Estimates for ideal, clean interfaces

crystal & theory & remark & result \\
\hline
YGe (001) with an AuSn (10$\bar{1}$0) overlayer & ML-predicted r2SCAN+rVV10 & - & work of separation (WoS) 1.75 J m-2 \\
Ti (0001)–polar orthorhombic hafnia-structured HfO$_2$ (110) interface & ML-predicted r2SCAN+rVV10 & this method failed a lab check: a work of adhesion's change between two substrates & interfacial cleavage energy 2.71 J m-2 \\
HfC (100) with a TaNi$_2$ (110) overlayer & ML-predicted r2SCAN+rVV10 & - & work of separation (WoS) 3.2 J m-2 \\
Ni$_2$Si (001) with a Cu (100) overlayer & ML-predicted r2SCAN+rVV10 & - & work of separation (WoS) 3.58 J m-2 \\
TiO$_2$ (100) [P4$_2$/mnm] with a FeSn (10$\bar{1}$0) overlayer & ML-predicted r2SCAN+rVV10 & this method failed a lab check: work of separation & work of separation (WoS) 0.9 J m-2 \\
GaAs (100) with a Pd (111) overlayer & ML-predicted r2SCAN+rVV10 & this method failed a lab check: work of separation & work of separation (WoS) 2.97 J m-2 \\
rhombohedral LaAlO$_3$ (0001) with a NbSb$_2$ (10$\bar{1}$) overlayer & ML-predicted r2SCAN+rVV10 & this method failed a lab check: work of separation & work of separation (WoS) 0.58 J m-2 \\
CoO (100) with a BaNbO$_3$ (110) overlayer & ML-predicted r2SCAN+rVV10 & this method failed a lab check: work of separation & work of separation (WoS) 1.04 J m-2 \\
Pt(111) on Sr-ended SrZrO3(010) (orthorhombic perovskite structure) & ML-predicted r2SCAN+rVV10 & this method failed a lab check: a work of adhesion's change between two substrates & interfacial cleavage energy 1.22 J m-2 \\
TiIr$_3$ (100) with a Ti$_2$C (100) overlayer & ML-predicted r2SCAN+rVV10 & - & work of separation (WoS) 4.94 J m-2 \\
Lu (10$\bar{1}$0) with a Rh$_2$P (111) overlayer & ML-predicted r2SCAN+rVV10 & - & work of separation (WoS) 3.64 J m-2 \\
RbErS$_2$ (10$\bar{1}$4) with a Pt (100) overlayer & ML-predicted r2SCAN+rVV10 & this method failed a lab check: work of separation & work of separation (WoS) 1.53 J m-2 \\
Mg$_2$SiO$_4$ (100) with a TiSb$_2$ (110) overlayer & ML-predicted r2SCAN+rVV10 & this method failed a lab check: work of separation & work of separation (WoS) 0.84 J m-2 \\
AgMg (110)–YVO$_4$ (110) interface & ML-predicted r2SCAN+rVV10 & this method failed a lab check: a work of adhesion's change between two substrates & interfacial cleavage energy 0.84 J m-2 \\
Pm-3m Ti3InN(100) on Fm-3m Li2S(111) & ML-predicted r2SCAN+rVV10 & this method failed a lab check: work of separation & work of separation (WoS) 0.56 J m-2 \\
hexagonal MoS$_2$ (0001) with a BaHI (001) overlayer & ML-predicted r2SCAN+rVV10 & - & work of separation (WoS) 0.19 J m-2 \\
Sc(0001) on TaN-ended Ta2N(−12−11) (ε-Fe2N structure) & ML-predicted r2SCAN+rVV10 & this method has passed no lab check, and failed one on pairs that react & interfacial cleavage energy 3.72 J m-2 \\
Im-3m W(100) on Pnnm CaCl2(100) & ML-predicted r2SCAN+rVV10 & this method failed a lab check: work of separation & work of separation (WoS) 0.78 J m-2 \\
Nb$_3$Te$_4$ (10$\bar{1}$0) with a Pt$_5$Se$_4$ (001) overlayer & ML-predicted r2SCAN+rVV10 & - & work of separation (WoS) 1.26 J m-2 \\
Mo$_3$Si (110) with a NbSb$_2$ (10$\bar{1}$) overlayer & ML-predicted r2SCAN+rVV10 & - & work of separation (WoS) 3.23 J m-2 \\
Ta (110)–TaN-terminated Ta$_2$N (11$\bar{2}$1) interface & ML-predicted r2SCAN+rVV10 & this method has passed no lab check, and failed one on pairs that react & interfacial cleavage energy 4.59 J m-2 \\
K (110)–polar orthorhombic hafnia-structured HfO$_2$ (100) interface & ML-predicted r2SCAN+rVV10 & this method failed a lab check: a work of adhesion's change between two substrates & interfacial cleavage energy 0.82 J m-2 \\
InSe (0001) [P6$_3$/mmc] with a TaNi$_2$ (110) overlayer & ML-predicted r2SCAN+rVV10 & this method failed a lab check: work of separation & work of separation (WoS) 1.18 J m-2 \\
Nb$_3$Sn (111) with a ZrTe (11$\bar{2}$0) overlayer & ML-predicted r2SCAN+rVV10 & - & work of separation (WoS) 2.63 J m-2 \\
VIr$_3$ (100) with a Hf$_2$Te (001) overlayer & ML-predicted r2SCAN+rVV10 & - & work of separation (WoS) 2.87 J m-2 \\
Fdd2 Y3Ge5(011) on P213 PdGa(100) & ML-predicted r2SCAN+rVV10 & - & work of separation (WoS) 1.86 J m-2 \\
Rb$_2$TeCl$_6$ (110) with a V$_3$Sb (100) overlayer & ML-predicted r2SCAN+rVV10 & this method failed a lab check: work of separation & work of separation (WoS) 1.3 J m-2 \\
CaMg$_2$As$_2$ (0001) with a RbLaO$_2$ (10$\bar{1}$4) overlayer & ML-predicted r2SCAN+rVV10 & - & work of separation (WoS) 0.86 J m-2 \\
SrPd$_2$ (111) with a NbP (001) overlayer & ML-predicted r2SCAN+rVV10 & - & work of separation (WoS) 2.34 J m-2 \\
InSb (110) with a LiZnP (110) overlayer & ML-predicted r2SCAN+rVV10 & - & work of separation (WoS) 0.51 J m-2 \\
WS$_2$ (0001) with a MgPSe$_3$ (0001) overlayer & ML-predicted r2SCAN+rVV10 & - & work of separation (WoS) 0.27 J m-2 \\
CuAl$_2$ (110) with a HfSiS (001) overlayer & ML-predicted r2SCAN+rVV10 & - & work of separation (WoS) 0.61 J m-2 \\